Estimates for ideal, clean interfaces

formula	theory	remark	work of separation [J/m²]
AlB2-type YSi2(11-20) grown on MgGeAs2(110)	ML-estimated r²SCAN+rVV10	this method failed a lab check: work of separation	0.85
Cu3Sn(021) grown on Na(100)	ML-estimated r²SCAN+rVV10	-	1.3
Zr2Ni(110) grown on Er(10-10)	ML-estimated r²SCAN+rVV10	-	2.99
P-4m2 Ga2AsP(100) [zincblende (110)] on Fm-3m Ba2MgWO6(100)	ML-estimated r²SCAN+rVV10	-	0.92
TaN(11-20) [P-6m2] grown on RhTe(10-11)	ML-estimated r²SCAN+rVV10	-	2.76
PtCoO2(0001) grown on Pd4S(001)	ML-estimated r²SCAN+rVV10	-	4.36
SrZnO2(001) grown on CoCr2O4(111)	ML-estimated r²SCAN+rVV10	-	1.76
Pnma CoB(001) on Immm LiC(011)	ML-estimated r²SCAN+rVV10	this method failed a lab check: work of separation	1.78
La10Si8O3(10-10) grown on NiB(010)	ML-estimated r²SCAN+rVV10	-	2.27
Nb5Si3(101) grown on rhombohedral MoS2(0001)	ML-estimated r²SCAN+rVV10	this method failed a lab check: work of separation	1.29
ZnSnP2(110) grown on SrHfO3(001)	ML-estimated r²SCAN+rVV10	-	1.28
PdCoO2(01-12) grown on HfS3(001)	ML-estimated r²SCAN+rVV10	this method failed a lab check: work of separation	0.54
Co2B(101) grown on Ru4Si3(001)	ML-estimated r²SCAN+rVV10	-	4.06
Zr(0001)–ZrC(110) interface	ML-estimated r²SCAN+rVV10	this method has passed no lab check, and failed one on pairs that react	4.54
Y6WO12(10-11) grown on KPrS2(0001)	ML-estimated r²SCAN+rVV10	-	0.67
Co(0001)–LaInO3(010) interface	ML-estimated r²SCAN+rVV10	this method failed a lab check: a work of adhesion's change between two substrates	2.1
Al(100) grown on Si(111)	ML-estimated r²SCAN+rVV10	this method failed a lab check: work of separation	2.19
SrSn(001) grown on Cu2SiSe3(010)	ML-estimated r²SCAN+rVV10	this method failed a lab check: work of separation	0.98
PdHg(101) grown on Ba4Ta2O9(10-12)	ML-estimated r²SCAN+rVV10	this method failed a lab check: work of separation	0.71
TaIr3(100) grown on Zr(10-10)	ML-estimated r²SCAN+rVV10	-	5.91
Pt(001)–HfSiO4(101) interface	ML-estimated r²SCAN+rVV10	this method failed a lab check: a work of adhesion's change between two substrates	1.49
Fm-3m Co(111) on Pnma ThS2(100)	ML-estimated r²SCAN+rVV10	this method failed a lab check: work of separation	1.77
Ru5Si3(100) grown on WB2(0001)	ML-estimated r²SCAN+rVV10	-	5.55
P42/mnm FeF2(001) on Fm-3m Na2O(111)	ML-estimated r²SCAN+rVV10	-	1.43
Zr5Te4(100) grown on K2O(110)	ML-estimated r²SCAN+rVV10	this method failed a lab check: work of separation	0.93
Cr5B3(001) grown on InPO4(011)	ML-estimated r²SCAN+rVV10	this method failed a lab check: work of separation	2.72
Ta2Te3(20-1) grown on ZrS(001)	ML-estimated r²SCAN+rVV10	-	0.42
TiSi2(001) [Fddd] grown on Li3P(0001)	ML-estimated r²SCAN+rVV10	this method failed a lab check: work of separation	0.88
Au(001) on NiGe(111) (MnP structure)	ML-estimated r²SCAN+rVV10	this method has passed no lab check, and failed one on pairs that react	2.35
VFeSb(100) grown on NaBr(100)	ML-estimated r²SCAN+rVV10	-	0.77
Pnma SrRuO3(100) on F-43m ZnSe(110)	ML-estimated r²SCAN+rVV10	this method failed a lab check: work of separation	1.23
Cmcm TiSi2(001) on Pm-3m ZrRu(100)	ML-estimated r²SCAN+rVV10	-	4.53